# A fitted model's guesses for possibly hypothetical materials

Formula  Space group  Case  Theory  Remark  Result
monoclinic HfPaO4  P2/c  O self-interstitial (O_{i})  an ML model of the study of a defect (r²SCAN, against HSE06's band edges)  further charges may be stable  defect formation energy (DFE) with EF at the center of the band gap, under defect-favoring growth conditions 0.47 eV
Ni2Ge  Pnma  -  ML-DFT (r2SCAN)  -  room-temperature resistivity 21.1 μΩ·cm
amorphous Si26.9W7.6O43.2N22.3  -  -  ML-r²SCAN with HSE06's shift  a learned potential made the glass; this method failed a lab check  estimated optical band gap (Tauc) 3.71 eV
β-Al1.5Ga0.5O3/β-Al0.75In0.5Ga0.75O3 on β-Al1.25Ga0.75O3(001)  -  -  an ML model of a dielectric-dependent hybrid+SOC  this method failed a lab check  valence band offset of the first layer with respect to the second layer -0.53 eV
monoclinic SnFeLaSrO6  Pc  neutral vacant O site (VO), O-rich limit  ML-r²SCAN+U  -  defect formation energy 4.61 eV
CdS/Ge on a (110) Hg0.5Cd0.5S substrate  -  -  ML-HSE06+SOC  this method failed a lab check  conduction band offset of the second layer with respect to the first layer -0.05 eV
AlP1−xSbx (x = 0.125)/AlAs1−xSbx (x = 0.125) on a (001) InSb substrate  -  -  ML-HSE06+SOC  this method failed a lab check  conduction band offset of the second layer with respect to the first layer 0.34 eV
P42/n Ag4SiO4(101) on F-43m AlP(100)  -  -  ML-r²SCAN+rVV10 with HSE06 band edges  -  valence band offset of the film with respect to the substrate -0.41 eV
cubic Zn3As2Se6  I-43m  -  ML-hybrid DFT (HSE06)  -  clamped-ion dielectric permittivity ε(∞) 6.61
tetragonal InK4I5  I4/mmm  -  ML-r²SCAN+rVV10  -  ΔHf -1.44 eV per atom
Nb12ZnGa2Ni2Pt  P4/mcc  -  ML-DFT-PBEsol  -  estimated energy band gap 0.00 eV
monolayer HfS2 on Hf(0001)  -  -  ML-r²SCAN+rVV10 with HSE06 band edges  this method failed a lab check  electron barrier height 0.43 eV